Machine-learning estimates, not calculations

compound	functional	remark	result
hcp osmium(101̄1) on hexagonal LaCu₂(0001)	ML-predicted r2SCAN+rVV10	-	work of interfacial separation 4.18 J/m^2
titanium(0001)–rhombohedral trifluoride-structured aluminum fluoride (112̄0) interface	ML-predicted r2SCAN+rVV10	this method failed a lab check: a work of adhesion's change between two substrates	work of separation (WoS) 1.38 J/m^2